Rough figures, taken from calculations and perturbed at random.

Density functional theory with approximate DFT-r2SCAN puts the three-dimensional diffusion barrier (upper limit) for interstitial Br diffusion in hafnium oxide (Pca2₁, no. 29, polar orthorhombic, 1- charge state) (remark: In r2SCAN a form with the displaced host atom further from the guest, or the host further rearranged, lies up to 0.3 eV below the lowest compact form) at about 3.0 eV.
The approximate DFT-r2SCAN result for the diffusion barrier in the (2 0 1) plane (upper limit) of interstitial P diffusion in gallium oxide (C2/m, no. 12, β-phase, 3+ charge state) is 2.6 eV.
Q: What is the approximate DFT-r2SCAN diffusion barrier in the (2 0 -1) plane (upper limit) for Pd migration by the interstitial mechanism in Ga2O3 (C2/m, β-phase, charge 0)? A: about 1.78 eV.
Within the approximate DFT-r2SCAN approximation, the diffusion barrier in the (0 1 0) plane (upper limit) for interstitial Mo diffusion in hafnium oxide (Pca2₁, no. 29, polar orthorhombic, 2+ charge state) (remark: If the spin changes on the way, to 2 unpaired electrons, the barrier in r2SCAN could be as low as 2.79 eV; If the spin changes on the way, to 2 unpaired electrons, the barrier in HSE06 could be as low as 2.98 eV) takes the value 2.92 eV.
Evaluating the three-dimensional diffusion barrier (upper limit) for Ge migration by the interstitial mechanism in AlN (P63mc, wurtzite, charge 0) with approximate DFT-r2SCAN gives 1.38 eV.
Result for Au migration by the vacancy mechanism in NiSi (Pnma, orthorhombic, on Ni's site, paired with a vacancy of Ni), approximate DFT-r2SCAN level, three-dimensional diffusion barrier (upper limit): 2.64 eV.
The diffusion barrier in the (1 0 0) plane (upper limit) that approximate DFT-r2SCAN assigns to the N–vacancy pair moving on the O sublattice in gallium oxide (C2/m, no. 12, β-phase, 1+ charge state) is 3.2 eV.
We consider interstitial N diffusion in yttrium oxyfluoride (R-3m, no. 166, rhombohedral, 3- charge state) (remark: In r2SCAN a form with the displaced host atom further from the guest, or the host further rearranged, lies up to 0.5 eV below the lowest compact form; In r2SCAN the search met a form with two or more host atoms on other elements' sites, 1.3 eV under the path's top), for which the approximate DFT-r2SCAN three-dimensional diffusion barrier (upper limit) is about 2.91 eV.
For the diffusion barrier in the (0 1 0) plane (upper limit) of interstitial W diffusion in HZO (Pc, no. 7, ordered ferroelectric, 6+ charge state) (remark: r2SCAN's barrier changed by -1.08 eV from the smaller supercell to the larger, so it may not be converged in the cell's size; In r2SCAN a form with the displaced host atom further from the guest, or the host further rearranged, lies up to 0.8 eV below the lowest compact form; The r2SCAN search in 96 sites also met a path whose top is at only about 2.0 eV), approximate DFT-r2SCAN yields about 2.3 eV.
If you need the three-dimensional diffusion barrier (upper limit) for interstitial Sb diffusion in silicon carbide (P6₃mc, no. 186, 4H, 3+ charge state), approximate DFT-r2SCAN gives 4.0 eV.
Our approximate DFT-r2SCAN estimate of the three-dimensional diffusion barrier (upper limit) for B migration by the interstitial mechanism in ZrO2 (P42/nmc, tetragonal, charge +3) (remark: With this defect the whole of the smaller supercell can distort from the tetragonal structure, and fall in r2SCAN by 0.2 eV) is about 2.24 eV.
The diffusion barrier in the (0 1 0) plane (upper limit) for interstitial Co diffusion in hafnium oxide (Pca2₁, no. 29, polar orthorhombic, 3+ charge state) (remark: At the highest saddle the closed shell isn't the lowest electronic state; If the spin changes on the way, to 4 unpaired electrons, the barrier in r2SCAN could be as low as 2.86 eV; If the spin changes on the way, to 4 unpaired electrons, the barrier in HSE06 could be as low as 2.84 eV; If the spin changes on the way, to 2 unpaired electrons, the barrier in r2SCAN in the smaller cell could be as low as 3.11 eV), according to approximate DFT-r2SCAN, is about 4.0 eV.
With approximate DFT-r2SCAN, the three-dimensional diffusion barrier (upper limit) for interstitial K diffusion in beryllium oxide (P6₃mc, no. 186, wurtzite, 1+ charge state) is about 2.00 eV.
Evaluating the three-dimensional diffusion barrier (upper limit) for interstitial K diffusion in gallium nitride (P6₃mc, no. 186, wurtzite, 1+ charge state) with approximate DFT-r2SCAN gives about 1.66 eV.
Going by approximate DFT-r2SCAN, the three-dimensional diffusion barrier (upper limit) for S migration by the interstitial mechanism in LaAlO3 (R-3c, rhombohedral, charge +2) should be about 1.9 eV.
In approximate DFT-r2SCAN, the three-dimensional diffusion barrier (upper limit) associated with Cr migration by the interstitial mechanism in SnO (P4/nmm, tetragonal, charge 0, unpaired electrons: 2) (remark: At the lowest form or the saddle a carrier is only weakly bound, and spreads over much of the supercell; If the spin changes on the way, to 4 unpaired electrons, the barrier in r2SCAN in the smaller cell could be as low as 1.52 eV) is about 2.33 eV.
